Estimates for ideal, clean interfaces

Calculations on hexagonal Hf2S(10-12) on top of monoclinic HgCdO2(100) with ML-r2SCAN+rVV10 (remark: this method failed a lab check: work of separation) yield a work of separation of 4.33 J/m².
With ML-r2SCAN+rVV10, we obtain for Ce(001) in contact with ReB2(11−20) (remark: this method has passed no lab check, and failed one on pairs that react) a work of separation of 3.97 J/m².